Rough figures, taken from calculations and perturbed at random

When Al migration by the interstitial mechanism in GaN in P63mc (wurtzite, charge +3) is calculated with approximate r²SCAN, the migration barrier (within the (0 0 1) plane) is 1.76 eV.
We ran approximate HSE06 on F in an interstitial position neighboring a substitutional Pt dopant in Si (silicon) and found that its binding energy (positive if they attract) (Pt_Si(-1) + F_i(+1) → Pt_Si–F_i(0)) is 0.65 eV.
We ran approximate HSE06 on a substitutional Zr impurity at the In site neighboring a substitutional W impurity at the In site in c-indium oxide and found that its binding energy (positive if they attract) (between neutral defects) is 0 eV.
We ran approximate HSE06 on Al on Hf's site next to Y on Hf's site in monoclinic HfO2 in P21/c (remark: the host may rearrange around Al_Hf–Y_Hf(0)) and found that its transition level above valence band (0/-2) is 1.47 eV.
When S diffusing interstitially in zinc-blende boron arsenide in #216 (neutral charge state) is calculated with approximate HSE06, the migration barrier (in all three dimensions) is 1.38 eV.
We ran approximate HSE06 on Li in an interstitial position neighboring a substitutional Cu impurity at the Zn site in ZnO (zinc oxide) and found that its binding energy (positive if they attract) (between neutral defects) is 1.51 eV.
When interstitial H next to interstitial O in beta-Ga2O3 in C2/m is calculated with approximate HSE06, the transition level below conduction band (+2/+1) is 3.46 eV.
When H in an interstitial position neighboring a substitutional Zn impurity at the In site in InP (indium phosphide) is calculated with approximate HSE06, the binding energy (positive if they attract) (Fermi level at the conduction band's bottom) is 0.72 eV.
We ran approximate HSE06 on H in an interstitial position neighboring a substitutional Ge impurity at the Al site in AlN (aluminum nitride) and found that its transition level above valence band (+2/0) is 2.49 eV.
When H in an interstitial position neighboring a Si monovacancy in low quartz (silica) is calculated with approximate HSE06 (remark: v_Si–H_i(-1) may not be converged), the transition level above valence band (0/-1) is 3.74 eV.
We ran approximate HSE06 on a substitutional P impurity at the Si site neighboring a C antisite on the Si site in 4H-silicon carbide and found that its transition level above valence band (+1/-1) is 2.93 eV.
We ran approximate r²SCAN on Zn migration by the vacancy mechanism in Ni in Fm-3m (fcc, on Ni's site, paired with a vacancy of Ni) and found that its migration barrier (in all three dimensions) is 1.18 eV.
We ran approximate HSE06 on interstitial C neighboring a substitutional As dopant in C (carbon) in #227 and found that its binding energy (positive if they attract) (As_C(+1) + C_i(+1) → As_C–C_i(+2)) is 0.7 eV.
When a substitutional Zn impurity at the Sn site neighboring a substitutional Sb impurity at the Sn site in rutile tin dioxide is calculated with approximate HSE06, the binding energy (positive if they attract) (between neutral defects) is 2.17 eV.
We ran approximate HSE06 on Ga on Sb's site in zinc-blende GaSb in F-43m (remark: Ga_Sb(-1) may not be converged) and found that its transition level above valence band (-1/-2) is -0.18 eV.
When a substitutional W impurity at the Hf site neighboring a substitutional F impurity at the O site in HfZrO<sub>4</sub> (HZO) in #7 (atomically ordered alloy) is calculated with approximate HSE06, the transition level above valence band (0/-1) is 4.52 eV.
When In diffusing interstitially in zinc-blende boron nitride in #216 (3+ charge state) is calculated with approximate r²SCAN (remark: In r2SCAN a form with the displaced host atom further from the guest, or the host further rearranged, lies up to 0.3 eV below the lowest compact form), the migration barrier (in all three dimensions) is 4.6 eV.
When Zn diffusing interstitially in orthorhombic yttrium fluoride in #62 (neutral charge state) is calculated with approximate HSE06, the migration barrier (along [0 1 0]) is 0.33 eV.
We ran approximate HSE06 on La diffusing interstitially in cuprite cuprous oxide in #224 (3+ charge state) (remark: The lowest form's or the saddle's largest moves, in the smaller cell and then in HSE06, add up to over 0.8 Å, so HSE06's value is less sure) and found that its migration barrier (in all three dimensions) is 0.39 eV.
We ran approximate HSE06 on an oxygen–aluminum divacancy in rhombohedral perovskite lanthanum aluminate and found that its transition level above valence band (-1/-2) is 4.22 eV.
We ran approximate HSE06 on a substitutional Ge impurity at the Al site neighboring a substitutional C impurity at the Al site in alpha-alumina and found that its binding energy (positive if they attract) (between neutral defects) is 2.2 eV.
We ran approximate r²SCAN on Pt diffusing interstitially in zircon-type ZrSiO<sub>4</sub> in #141 (neutral charge state) and found that its migration barrier (along [0 0 1]) is 0.92 eV.
When a substitutional Ti impurity at the Mg site neighboring a substitutional Sc impurity at the Mg site in MgO (magnesium oxide) is calculated with approximate HSE06, the binding energy (positive if they attract) (Sc_Mg(+1) + Ti_Mg(+1) → Sc_Mg–Ti_Mg(+2)) is -0.56 eV.
When a Ga monovacancy neighboring a substitutional Si impurity at the As site in GaAs (gallium arsenide) is calculated with approximate HSE06 (remark: Si_As–v_Ga(0) can rearrange into a lower defect; Si_As–v_Ga can rearrange into a lower defect; v_Ga can rearrange into a lower defect), the binding energy (positive if they attract) (between neutral defects) is 1.1 eV.